Nb2Bi3Pt4Au3 (Pn-3m) was studied in ML-r²SCAN, where its modulus of hydrostatic compression equals 138 GPa.
hexagonal Hf2CaN3 (#194) was studied in ML-r²SCAN, where its modulus of hydrostatic compression equals 202 GPa.
triclinic SrRh2V4O14 (#2) was studied in ML-r²SCAN, where its modulus of hydrostatic compression equals 67 GPa.
Within ML-r²SCAN, orthorhombic IrCo3Zr4 (#25) is found to have a modulus of hydrostatic compression of 141 GPa.
Within ML-r2SCAN+rVV10, CaTi6SbN2 (P21) is found to have a modulus of hydrostatic compression of 120 GPa.
Sr2TbYTe4 (P2/m) was studied in ML-r2SCAN+rVV10, where its modulus of hydrostatic compression equals 50 GPa.
AgNO3 phase II was studied in ML-r2SCAN+rVV10, where its modulus of hydrostatic compression equals 35 GPa.
tetragonal V5CdCs4O15Cl (#75) was studied in ML-r²SCAN, where its modulus of hydrostatic compression equals 30 GPa.
defect chalcopyrite Al2HgTe4 was studied in ML-r2SCAN+rVV10, where its modulus of hydrostatic compression equals 34 GPa.
Within ML-r²SCAN, tetragonal Rh5TaSi (#123) is found to have a modulus of hydrostatic compression of 259 GPa.
Within ML-r²SCAN, tetragonal Ga4RhPt3La2 (#115) is found to have a modulus of hydrostatic compression of 130 GPa.
Within ML-r²SCAN, tetragonal In2TiSr (#123) is found to have a modulus of hydrostatic compression of 51 GPa.